Estimated by a model fitted to DFT

rhombohedral HgIn(01-12)/CsCl-type TiRe(100) interface / ML-predicted r²SCAN+rVV10 / ideal work of separation (W_sep): 2.9 J/m^2
bcc Cs(100)/hexagonal Ti2AlC(0001) interface / ML-predicted r²SCAN+rVV10 / ideal work of separation (W_sep): 0.55 J/m^2
antifluorite Rh2P(100)/stannite-type Cu2CdSnTe4(001) interface / ML-predicted r²SCAN+rVV10 (remark: this method failed a lab check: work of separation) / ideal work of separation (W_sep): 2.54 J/m^2
VC(001)–Ta(110) interface / ML-predicted r²SCAN+rVV10 (remark: this method has passed no lab check, and failed one on pairs that react) / separation work: 4.62 J/m^2
ε-Cu15Si4(100)/orthorhombic Ta5B6(010) interface / ML-predicted r²SCAN+rVV10 / ideal work of separation (W_sep): 4.36 J/m^2
hexagonal TiB2(0001)/tetragonal FePt(100) interface / ML-predicted r²SCAN+rVV10 / ideal work of separation (W_sep): 5.51 J/m^2
MoSi2-type OsAl2(001)/cubic pyrochlore Ca2Ta2O7(100) interface / ML-predicted r²SCAN+rVV10 / ideal work of separation (W_sep): 1.02 J/m^2
trigonal Ti2O(01-11)/cubic Ir(111) interface / ML-predicted r²SCAN+rVV10 / ideal work of separation (W_sep): 5.38 J/m^2
tetragonal HfSiS(001)/orthorhombic Pd3Te2(010) interface / ML-predicted r²SCAN+rVV10 / ideal work of separation (W_sep): 0.85 J/m^2
hexagonal ZrB2(0001)/rhombohedral LaAlO3(0001) interface / ML-predicted r²SCAN+rVV10 (remark: this method failed a lab check: work of separation) / ideal work of separation (W_sep): 1.69 J/m^2
Fm-3m Th(111) on Fm-3m Co2MnSi(111) / ML-predicted r²SCAN+rVV10 / ideal work of separation (W_sep): 3.98 J/m^2
tetragonal CoGa3(111)/hexagonal BN(0001) interface / ML-predicted r²SCAN+rVV10 (remark: this method failed a lab check: work of separation) / ideal work of separation (W_sep): 0.35 J/m^2
B1 LiH(100)/cubic ScNiSb(110) interface / ML-predicted r²SCAN+rVV10 / ideal work of separation (W_sep): 0.72 J/m^2
body-centered cubic Na(100)/tetragonal SnO(001) interface / ML-predicted r²SCAN+rVV10 (remark: this method failed a lab check: work of separation) / ideal work of separation (W_sep): 0.31 J/m^2
cubic TaIr3(111)/cubic CaS(100) interface / ML-predicted r²SCAN+rVV10 (remark: this method failed a lab check: work of separation) / ideal work of separation (W_sep): 1.3 J/m^2
tetragonal Sn(110)/H-phase Ti2AlN(0001) interface / ML-predicted r²SCAN+rVV10 / ideal work of separation (W_sep): 3.18 J/m^2